# Output of a DFT surrogate for real and hypothetical materials

## Fr2KTlCl6 (Fm-3m, #225)
ML-r2SCAN+rVV10 results
electron band mass: 0.65 m0

## a-Si0.77Sr0.19La0.04O0.971N0.546
an ML model of a learned potential results
mass density: 3.21 g cm⁻³

## GaAs (F-43m), Ga on As's site
ML-r2SCAN with HSE06 band edges results
remark: further charges may be stable
acceptor ionization energy (-/0): 0.41 eV

## Sr3MgRe4Sb4O24 (P1)
ML-DFT-r2SCAN results
bulk modulus B: 42.0 GPa

## CsYTe2As2S3 (P2_1/c, #14), at a temperature of 300 K
ML-DFT-r2SCAN results
isotopically pure lattice thermal conductivity: 0.77 W/mK

## a-Zr67B14Te19 (at.%)
ML-DFT-r2SCAN results
remark: a learned potential made the glass; the modulus is about 15% above a fully relaxed glass's
Young's modulus E: 86 GPa

## amorphous W45Co29B15C11 alloy (at.%)
ML-DFT-r2SCAN results
remark: a learned potential made the glass
mass density: 14.37 g cm⁻³

## Im-3m V(100) on Cmce FeSi2(201)
ML-r2SCAN+rVV10 results
remark: this method failed a lab check
ideal work of separation (W_sep): 4.76 J/m^2